# Approximate values from a learned model for known or invented materials (not first-principles results)

According to ML-r²SCAN, the orthorhombic Cu5Cr3(140) surface (space group Amm2) has a r²SCAN ΔE_ads(O) of -1.30 eV.